Estimates for ideal, clean interfaces

ML-predicted r²SCAN+rVV10 run on Fd-3m LaPt2(111) on Pnna SnWO4(010) (remark: this method failed a lab check: work of separation) finished: work of separation = 3.15 J/m²
ML-predicted r²SCAN+rVV10 run on IrSi(011) (Pnma)/SrCl2(111) (Fm-3m) junction (remark: this method failed a lab check: work of separation) finished: work of separation = 0.35 J/m²
ML-predicted r²SCAN+rVV10 run on Zr5Al3C(10-10) (P6_3/mcm)/Ni(100) (Fm-3m) junction finished: work of separation = 4.25 J/m²
ML-predicted r²SCAN+rVV10 run on Nb3Se4(11-20) (P6_3/m)/PbS(111) (Fm-3m) junction (remark: this method failed a lab check: work of separation) finished: work of separation = 0.41 J/m²
ML-predicted r²SCAN+rVV10 run on TiTe2(0001) (P-3m1)/CrI3(0001) (R-3) junction (remark: this method failed a lab check: work of separation) finished: work of separation = 0.22 J/m²
ML-predicted r²SCAN+rVV10 run on RbErS2(0001) (R-3m)/Cs2TeBr6(111) (Fm-3m) junction finished: work of separation = 0.35 J/m²
ML-predicted r²SCAN+rVV10 run on Pm-3m LaZn(100) on Pca21 ZrO2(100) (remark: this method failed a lab check: work of separation) finished: work of separation = 2.42 J/m²
ML-predicted r²SCAN+rVV10 run on NaYS2(0001) (R-3m)/BiI3(0001) (R-3) junction finished: work of separation = 0.35 J/m²
ML-predicted r²SCAN+rVV10 run on Ta2Ni(110) (I4/mcm)/Nb3B2(110) (P4/mbm) junction finished: work of separation = 5.47 J/m²
ML-predicted r²SCAN+rVV10 run on ScPt(110) (Pm-3m)/Ni3C(11-23) (R-3c) junction finished: work of separation = 3.43 J/m²
ML-predicted r²SCAN+rVV10 run on LaSb(100) (Fm-3m)/YRh2(111) (Fd-3m) junction finished: work of separation = 2 J/m²
ML-predicted r²SCAN+rVV10 run on La3TaO7(001) (Cmcm)/KHgF3(110) (Pm-3m) junction finished: work of separation = 1.28 J/m²